Machine-learning estimates, not calculations

* MgSb<sub>2</sub>O<sub>6</sub> (101) (P4<sub>2</sub>/mnm) grown on CuAlO<sub>2</sub> (11-20) (R-3m): ML-r²SCAN+rVV10 work of separation 1.2 J/m²
* Pr<sub>2</sub>O<sub>2</sub>S (01-11) (P-3m1) grown on As<sub>2</sub>Te<sub>3</sub> (001) (C2/m): ML-r²SCAN+rVV10 work of separation 0.53 J/m²